## Co5IrPt6 [Immm]
ML-DFT-r2SCAN results
formation energy per atom: -0.09 eV atom⁻¹

## Pt(001) on B-ended Mo2B(001) (CuAl2 structure)
ML-r2SCAN+rVV10 results
remark: this method failed a lab check
ideal work of separation (W$_{sep}$): 4.87 J m-2

## BeLa on amorphous HfSiO4
ML-DFT-r2SCAN results
remark: a learned potential made the glass
ideal work of separation with unrelaxed surfaces: 2.51 J m-2

## Ca4 Co1 O6 [R$\bar{3}$c], at 300 K
ML-DFT-r2SCAN results
lattice thermal conductivity κ$_{l}$ in the absence of isotopic disorder: 5.5 W m⁻¹ K⁻¹

## AgBr(100)/CaO(100) heterojunction
ML-r2SCAN+rVV10 with HSE06 band edges results
E$_{v}$(AgBr) - E$_{v}$(CaO): 0.74 eV

## Os(0001) on Ga2O3(11−20) (corundum structure)
ML-r2SCAN+rVV10 results
remark: this method failed a lab check
ideal work of separation (W$_{sep}$): 2.01 J m-2

## Ge1 Hf1 In2 Te6 [C2], F dopant on a Te site, in the growth that favours it most
ML-r2SCAN with HSE06 band edges results
remark: further charges may be stable
defect formation enthalpy with the Fermi energy at midgap: 1.02 eV

## VMo3 [Fm-3m], (110) surface
ML-DFT-r2SCAN results
r2SCAN-calculated oxygen adsorption energy ΔE_O: -2.18 eV

## NbGe$_{2}$ deposited on Ge(110)
ML-DFT-r2SCAN results
interface energy: 1.16 J m-2

## I41/amd HfSiO4(101) on I-42m Cu2CdSnTe4(001)
ML-r2SCAN+rVV10 with HSE06 band edges results
E$_{v}$(HfSiO$_{4}$) - E$_{v}$(Cu$_{2}$CdSnTe$_{4}$): -2.83 eV

## Bi3O3(VO4) [R3m]
ML-DFT-r2SCAN results
optical permittivity ε$_{opt}$: 5.14

## Ca3Pd2AsP2 [Cmcm]
ML-DFT-r2SCAN results
modulus of elasticity in shear: 40.4 GPa